A fitted model's guesses for materials that may not exist (not first-principles results):

crystal & space group & functional & remark & result \\
\hline
Ra3RuPb3 & #55 & ML-r2SCAN, quasi-harmonic to first order & - & average linear CTE at 300 K (r2SCAN) 19.1 ppm/K \\
Ca4Mo3O10 & #139 & ML-r²SCAN & - & electron-phonon resistivity at 300 K 32.7 μΩ cm \\
Sr3Cd2Sc2P2O5 (1 0 3) & #139 & ML-r²SCAN & - & γ_surf 0.93 J/m² \\
Y9Lu3Zn8N16 & #21 & ML-PBEsol & - & predicted band gap E_g 0.00 eV \\
Cu5S3 (1 0 -1) & #12 & ML-vdW-DF3-opt2 & - & work function 5.51 eV \\
Ge7Te10 & R32 & ML-r²SCAN & - & effective mass of electrons 0.78 m0 \\
In0.1875Al0.8125P/Si0.28125Ge0.59375Sn0.125 on Ge(110) & - & ML-HSE06 + SOC & this method failed a lab check & conduction band offset of Si0.28125Ge0.59375Sn0.125 with respect to In0.1875Al0.8125P -0.03 eV \\
Mn2ZnFe2Ni5Ir8 & #123 & ML-r²SCAN & - & bulk elastic modulus 246 GPa \\